Learned estimates of DFT results for possibly hypothetical materials (not first-principles results):

ML-DD-RSH-CAM predicts that the point defect V_Zr in tetragonal Tl₂CdZrSe₄ (I4̄2m) (remark: further charges may be stable) has a transition level above valence band (0/-1) of 0.62 eV.
ML-DFT-r2SCAN predicts that the (001) surface of K3NdV2O8 (P21/m) (remark: 4f levels left out) has an ionization energy of 6.08 eV.
ML-DFT-r2SCAN predicts that crystalline CuPt on a-HfSiO₄ (remark: a learned potential made the glass; this method failed a lab check) has an effective work function of 5.30 eV.
ML-DFT-HSE06 predicts that monoclinic RbPd₃La₆ (C2/m) has a predicted band gap of 0.00 eV.
ML-DFT-r2SCAN gives a (001)-oriented tetragonal Fe₂VSi surface (I4/mmm) a surface energy of 2.75 J/m².
ML-r²SCAN+rVV10 predicts that triclinic C₁₄H₁₃N₃ (P1̄) has an electron effective mass of 5.6 electron masses.
ML-DFT-r2SCAN gives tetragonal Pd₆CuZn (P4/mmm) a predicted band gap of 0.00 eV.
ML-DFT-HSE06 gives the (010) surface of AgUO2(BO3) (Pbcm) (from the bulk band edges) an ionization energy of 7.35 eV.
ML-r²SCAN+rVV10 gives the (001) surface of LiAgSnTe2 (P4/nmm) a surface energy of 0.30 J/m².
ML-DFT-r2SCAN predicts that a (121)-oriented orthorhombic TiPd₂Ag surface (Pmmn) has a work function of 4.53 eV.
ML-HSE06 + SOC gives the Zn₀.₃₇₅Cd₀.₆₂₅Se/In₀.₅₆₂₅Al₀.₄₃₇₅As heterojunction grown on AlAs₀.₈₁₂₅Sb₀.₁₈₇₅(001) (remark: this method failed a lab check) a hole barrier from the first layer into the second of -0.65 eV.
ML-HSE06 + SOC gives the Zn₀.₆₈₇₅Cd₀.₃₁₂₅Se/In₀.₉₃₇₅Ga₀.₀₆₂₅P heterojunction grown on MgS₀.₄₃₇₅Se₀.₅₆₂₅(001) (remark: this method failed a lab check) an electron barrier from the first layer into the second of -0.06 eV.
ML-DFT-HSE06 gives tetragonal Li₄Ca₅Nb₂Ge₂N₁₀ (I4̄m2) a predicted band gap of 1.74 eV.
ML-DFT-r2SCAN gives amorphous Si₂₀.₄La₁₂.₅Sc₆.₃O₄₄.₄N₁₆.₄ (remark: a learned potential made the glass) a formation energy of -2.79 eV/atom.
ML-r²SCAN+rVV10 with HSE06 band edges gives Bi₂O₂Se (101) [I4/mmm]/Cu₃VSe₄ (100) [P4̄3m] a valence offset (film less substrate) of 0.00 eV.
ML-HSE06 + SOC predicts that the In₀.₁₂₅Ga₀.₈₇₅As/In₀.₅₆₂₅Ga₀.₄₃₇₅P heterojunction grown on In₀.₃₁₂₅Al₀.₆₈₇₅P(001) (remark: this method failed a lab check) has a hole barrier from the first layer into the second of 0.52 eV.
ML-DFT-r2SCAN predicts that GaN (0001̄) contacted by Pd₂B has an interface energy of 1.32 J/m².
ML-r²SCAN and r²SCAN+rVV10 gives tetragonal Ba₂Ca₂BiSbS (I4mm) an electronic permittivity of 8.9.
ML-DFT-r2SCAN predicts that cubic TiGa₂Sn₂ (Pn3̄m) has a predicted band gap of 0.00 eV.
ML-r²SCAN with HSE06 band edges predicts that the point defect Oᵢ in orthorhombic Fe₃ScO₆ (Cmc2₁) (remark: further charges may be stable) has a transition level above valence band (0/-1) of 1.98 eV.
ML-r²SCAN with HSE06 band edges predicts that the point defect Ti_Ta in monoclinic ScTaO₄ (P2/c) (remark: further charges may be stable) has a transition level above valence band (0/-1) of 1.12 eV.
ML-r²SCAN with HSE06 band edges predicts that the point defect Te_O in α-Hg₂Te₂O₇ (remark: further charges may be stable) has a transition level above valence band (+1/0) of 1.85 eV.
ML-DFT-r2SCAN gives a (112̄1)-oriented hexagonal SrPtAu₄ surface (P6̄m2) a surface energy of 1.00 J/m².
ML-r²SCAN+rVV10 predicts that Y and Se on each other's sites in RbYSe2 (P63/mmc) (charge: 0) has an energy to exchange two nearby atoms of 9.15 eV.
ML-DFT-r2SCAN gives amorphous W₂₁.₄Si₆.₆Zn₄.₉O₃₆.₉N₃₀.₂ (remark: a learned potential made the glass) a static dielectric constant of 14.4.
ML-r²SCAN+rVV10 with HSE06 band edges gives the point defect Sb_Sn in triclinic K₂Au₂SnS₄ (P1̄) (remark: further charges may be stable) a transition level above valence band (+1/0) of 1.47 eV.
ML-HSE06 + SOC gives the InAs/GaAs heterojunction grown on GaAs(001) (remark: this method failed a lab check) an electron barrier from the first layer into the second of 0.59 eV.
ML-DFT-r2SCAN predicts that tetragonal HfCuSe (I4mm) has a bulk modulus of 106 GPa.
ML-HSE06 + SOC predicts that Hg0.375Zn0.625Te/In0.75Al0.25As on GaAs0.875P0.125(110) (remark: this method failed a lab check) has an electron barrier from the first layer into the second of -0.14 eV.
ML-DFT-r2SCAN gives amorphous SiO2/HfO2 with an oxide layer of 75% Nb and 25% La (remark: a learned potential made the glass; this method failed a lab check; the HfO2 is largely crystalline) a threshold shift of -0.280 V.
ML-DFT-r2SCAN gives amorphous Si₂₃.₇Zr₉.₇O₆₆.₇ (remark: a learned potential made the glass) a static dielectric constant of 6.64.
ML-DFT-r2SCAN predicts that the (211) surface of FeRhTeO6 (P42nm) has an ionization energy of 5.98 eV.